Calculated results with some random noise added

With approximate hybrid DFT (HSE06), we obtain for a vacancy of Sc next to interstitial H in cubic Sc2O3 in Ia-3 a transition level (-2/-4) above Ev of 4.85 eV. With approximate hybrid DFT (HSE06), we obtain for a Ga–Na defect pair (GaSn–NaSn) in α-SnO a transition level (0/-2) above Ev of 0.37 eV. Calculations on a Si–vacancy defect pair (SiGa–VGa) in zinc-blende GaP with approximate hybrid DFT (HSE06) (remark: Si_Ga–v_Ga can rearrange into a lower defect) yield an acceptor level (0/-1) above Ev of 0.63 eV. With approximate hybrid DFT (HSE06), we obtain for Mg on Al's site next to Y on Al's site in alpha-Al2O3 in R-3c an acceptor level (0/-1) above Ev of 0.98 eV. With approximate hybrid DFT (HSE06), we obtain for Hf on Y's site next to a vacancy of Y in cubic Y2O3 in Ia-3 (remark: the host may rearrange around Hf_Y–v_Y(+2); the host may rearrange around Hf_Y–v_Y(+1)) a double donor level (+2/+1) above Ev of 0.71 eV. With approximate hybrid DFT (HSE06), we obtain for P on Si's site in Si2N2O in Cmc21 a transition level (+1/-1) above Ev of 4.66 eV. Calculations on N on O's site next to a vacancy of Mg in MgO in Fm-3m with approximate hybrid DFT (HSE06) (remark: N_O–v_Mg can rearrange into a lower defect) yield a transition level (+1/-1) above Ev of 1.99 eV. With approximate hybrid DFT (HSE06), we obtain for a Ga–Y defect pair (GaHf–YHf) in ordered Hf0.5Zr0.5O2 in Pc (long-range-ordered alloy) (remark: the host may rearrange around Ga_Hf–Y_Hf(+2); the host may rearrange around Ga_Hf–Y_Hf(+1)) a double donor level (+2/+1) above Ev of 0.3 eV.